| formula | space group | functional | remark | highest Γ-point phonon frequency [cm⁻¹] |
|---|---|---|---|---|
| CuCo6Al5 | Cmmm | ML-r2SCAN | without LO-TO splitting | 417 |
| ZrMg4N4 | P-1, triclinic | ML-r2SCAN | without LO-TO splitting | 749 |
| GaLa4AsO10 | P-421m, tetragonal | ML-r2SCANh | without LO-TO splitting | 811 |
| ThAg2Si2 | I4/mmm | ML-r2SCAN | without LO-TO splitting | 440 |
| K2Sr3Ta2Mo3O18 | C2/c | ML-r2SCAN | without LO-TO splitting | 952 |
| BrH4NiPO4·H2O | Pmn21, orthorhombic | ML-r2SCAN+U+rVV10 | without LO-TO splitting | 3725 |
| Ag2MgCdSe4 | C2/c | ML-r2SCAN+rVV10 | without LO-TO splitting | 244 |
| Cu2Ra2O5 | Pna21, orthorhombic | ML-r2SCAN | without LO-TO splitting | 676 |
| ZnCaF4 | Cmc21, orthorhombic | ML-r2SCAN | without LO-TO splitting | 501 |
| Sr2Mn2IrO6 | R-3c | ML-r2SCAN | without LO-TO splitting | 649 |
| CuU2C2 | I4/mmm, tetragonal | ML-r2SCAN | without LO-TO splitting | 616 |
| Hf3Ca2S8 | C2/m, monoclinic | ML-r2SCAN | without LO-TO splitting | 353 |
| SnBa2Te4 | R3, rhombohedral | ML-r2SCAN | without LO-TO splitting | 181 |
| Ba2MnSnO6 | I4/mmm | ML-r2SCAN+U | without LO-TO splitting | 713 |
| ZnMnY4SeS7 | P-4, tetragonal | ML-r2SCAN | without LO-TO splitting | 332 |
| La3AlO6 | Cmc21 | ML-r2SCAN | without LO-TO splitting | 724 |
| InCd2CuS4 | I-42m, tetragonal | ML-r2SCAN | without LO-TO splitting | 309 |
| Mn2YS4 | P41, tetragonal | ML-HSEsol | without LO-TO splitting | 363 |
| C9H3BrOS2 | P-1, triclinic | ML-r2SCAN | without LO-TO splitting | 2798 |
| Zr3CrBa4O12 | Cmmm, orthorhombic | ML-r2SCAN+U | without LO-TO splitting | 797 |
| Pb2UI4F4 | C2/m, monoclinic | ML-r2SCAN+U | without LO-TO splitting | 390 |
| CaCu2FeAs3O12 | Imma, orthorhombic | ML-r2SCAN+U | without LO-TO splitting | 910 |
| Sr2PrSbO6 | R-3 | ML-r2SCAN | without LO-TO splitting | 727 |
| PO2 | C2, monoclinic | ML-r2SCAN | without LO-TO splitting | 1246 |
| GaSrPO | P63mc, hexagonal | ML-r2SCAN | without LO-TO splitting | 644 |
| Bi2BaGeO6 | R3, rhombohedral | ML-r2SCAN | without LO-TO splitting | 653 |
| Tl2Ca5I6Br6 | P-3m1, trigonal | ML-r2SCAN+rVV10 | without LO-TO splitting | 236 |
| ZrNaP2Se6 | P-31c, trigonal | ML-r2SCAN+rVV10 | without LO-TO splitting | 486 |
| PaY6O12 | R-3 | ML-r2SCAN | without LO-TO splitting | 670 |
| Be2Si4C5 | Pmm2, orthorhombic | ML-r2SCAN | without LO-TO splitting | 980 |
| C8H8Cl4N4Zn | Cmcm | ML-r2SCAN+rVV10 | without LO-TO splitting | 3503 |
| ordered BeAl1.5Ga0.5SnAs4 | P1, triclinic | ML-r2SCANh | without LO-TO splitting | 500 |